A fitted model's guesses for possibly hypothetical materials.

monoclinic SiO5S in C2/c, #15 by ML-r²SCAN -> hole effective mass mh* 3.13 m0
orthorhombic intermetallic Th3Mn2Al3 in Cmcm, #63 by ML-r²SCAN -> predicted bandgap 0.00 eV
triclinic Cs2K3Bi5Te10 (cesium potassium bismuth telluride) in P-1, #2 by ML-r2SCAN and r2SCAN+rVV10 -> clamped-ion dielectric permittivity ε(∞) 10.9
triclinic W2BiSe3SBr2Cl in P-1, #2, As substitutional on Se by an ML model of the study of a defect (r2SCAN+rVV10, against HSE06's band edges) (remark: further charges may be stable) -> energy of formation of the defect with the Fermi energy at the gap centre, in the growth limit that favours it 0.42 eV
C25H25BrO5 in P1 by ML-r2SCAN+rVV10 -> predicted bandgap 3.20 eV
PbFCl-type neodymium oxychloride, N substitutional on O, in the growth that favours it most by ML-r2SCAN with HSE06 band edges (remark: further charges may be stable) -> formation energy with the Fermi level at midgap 0.93 eV
In0.5625Ga0.4375As/Ge on InP(001) by ML-HSE06 with spin–orbit coupling (remark: this method failed a lab check) -> electron barrier from In0.5625Ga0.4375As into Ge 0.14 eV
crystalline Mo3WN4 on amorphous Al2O3 by ML-r²SCAN (remark: a learned potential made the glass; this method failed a lab check) -> effective metal work function 4.26 eV